Within ML-r2SCAN meta-GGA, YZn3Nb5 (space group P4/nmm) is found to have a mass per unit volume of 7.64 g/cm³.